A fitted model's guesses for real and hypothetical materials:

We ran ML-r2SCAN on In2VN5 [Cmcm] and found that its magnetic energy difference ΔE = E_other − EFM (lowest-energy other order) is -7 meV per magnetic atom.

When C16H12N2S [P-1] is calculated with ML-r2SCAN+rVV10, the energy separation between the two highest valence bands is 0.051 eV.

We ran ML-r2SCAN+rVV10 on Ba6Sb3P [P21/c] and found that its K/μ is 2.94.

When InAlHfCaN [P2_1/m] is calculated with ML-r2SCAN, the reflectance (λ = 550 nm) is 51.5 %.